Q: What does ML-r2SCAN meta-GGA give for MoP/ZnTe(110)?
A: The interface energy E_int is 1.47 J/m2.

Task: estimate the ML-r2SCAN meta-GGA result for a neutral O vacancy in Hf8Sc6C4NO4 in Pmmn (O-rich).
Answer: defect formation enthalpy ΔHf 6.23 eV

Q: What does ML-r2SCAN+rVV10 give for LiNaTeSe3 in P21/m (temperature: 300)?
A: The mean κ_lat at 300 K with no phonon–isotope scattering (r2SCAN phonon BTE) is 0.93 W/(m·K).

Task: estimate the ML-r2SCAN meta-GGA result for Pd12VAu3 in P4/mmm.
Answer: free-carrier plasma frequency 4.08 eV

Q: What does ML-r2SCAN meta-GGA give for AgZrO5P in C2/c?
A: The εs is 19.6.

Task: estimate the ML-r2SCAN+rVV10 result for the V(Te)⁰ defect in Ti2Te3 in R-3 (under tellurium-rich conditions).
Answer: defect formation enthalpy ΔHf 3.34 eV

Task: estimate the ML-r2SCAN meta-GGA result for TaZn2Li3O6 (010) in C2/m.
Answer: surface energy γ 0.92 J/m2

Q: What does ML-r2SCAN with HSE06 band edges give for the Se(Ba) defect in UBa2Na3Se6 in C2/m (remark: further charges may be stable)?
A: The (0/+) level relative to the valence band maximum is 0.64 eV.

Task: estimate the ML-r2SCAN meta-GGA result for ScTi3PO10 in P2 (remark: without LO-TO splitting).
Answer: maximum zone-center phonon frequency (no LO-TO splitting) 948 cm-1

Task: estimate the ML-r2SCAN with HSE06's shift result for non-crystalline Si0.46Al0.36Y0.18O0.88N0.56 (remark: a learned potential made the glass; this method failed a lab check).
Answer: estimated Eg (Tauc) 4.82 eV

Q: What does ML-r2SCAN+rVV10 give for non-crystalline Ta2O5–Bi2O3–TiO2–BaO (34.4 mol% Ta2O5, 25.6 mol% Bi2O3, 25.6 mol% TiO2, 14.4 mol% BaO) (remark: a learned potential made the glass)?
A: The mass density is 7.43 g/cm3.

Task: estimate the ML-HSE06+SOC result for the interface of Ge with Si0.3125Ge0.6875 on a (001) Si0.03Ge0.97 substrate (remark: this method failed a lab check).
Answer: conduction band offset ΔEc (positive if lower in Ge) -0.14 eV

Task: estimate the ML-r2SCAN+rVV10 result for NaHoS2(0001)/Pt(111) (remark: this method failed a lab check).
Answer: work of separation 0.68 J/m2

Q: What does ML-r2SCAN meta-GGA give for the (10-10) surface of Ta2P in P-62m?
A: The work function φ is 4.14 eV.

Q: What does ML-r2SCAN+rVV10 on a learned potential's paths give for vacancy-mediated Te self-diffusion in Ac2Te3 in R-3m (ion charge: -2, path: the easiest)?
A: The diffusion energy barrier is 1.19 eV.

Task: estimate the ML-r2SCAN+rVV10 with HSE06 band edges result for a film of Cu(111) on RbAlF4(001) (remark: this method failed a lab check).
Answer: Schottky barrier to the conduction band 5.58 eV